ML-r2SCAN meta-GGA gives HfRhPdAl [F-43m] a plasma frequency of 5.14 eV.

ML-HSE06 hybrid DFT predicts that RhTlF6 [C2/c] has an electronic permittivity of 3.21.

ML-r2SCAN meta-GGA gives Ti2B2O7 [Fdd2] (calculated at 300 K) an isotopically pure lattice thermal conductivity of 6.4 W/(m K).

ML-r²SCAN and r²SCAN+rVV10 predicts that GeP4Se8 [F-43m] has an electronic permittivity of 12.9.

ML-r²SCAN+rVV10 with HSE06 band edges gives the P63/mmc MoS2 (0001)/I4/m Ba2CaWO6 (110) heterojunction a valence offset (film less substrate) of 0.94 eV.

ML-r²SCAN+rVV10 gives K3IBr2 [P-3m1] a mean electron mass of 0.37 m_e.

ML-r²SCAN with hybrid band edges gives a GaN channel with an a-Nd0.6La0.4O1.5 dielectric (remark: a learned potential made the glass; this method failed a lab check; 4f levels left out) an electron barrier of 1.49 eV.

an ML model of a dielectric-dependent hybrid + SOC gives Ba0.5Pb0.5TiO3/BaTiO3 on K0.5Na0.5NbO3(001) (remark: this method failed a lab check) a hole barrier from the first layer into the second of 0.64 eV.